Surrogate-model predictions

ML-r2SCAN+rVV10 predicts that NaF(001) covered by Cu(001) (remark: this method failed a lab check: a work of adhesion's change between two substrates) has a work of interfacial separation per unit area of 0.41 J/m².
ML-r2SCAN+rVV10 gives a Fm-3m Ni(111)/P63/mmc NbSe2(0001) stack an interface separation energy of 1.95 J/m².
ML-r2SCAN+rVV10 predicts that a P42/mnm TiO2(110)/Pm-3m KHgF3(110) stack has an interface separation energy of 1.31 J/m².
ML-r2SCAN+rVV10 predicts that an I4/mcm Nb5Si3(100)/Aea2 Si2CN4(100) stack (remark: this method failed a lab check: work of separation) has an interface separation energy of 2.31 J/m².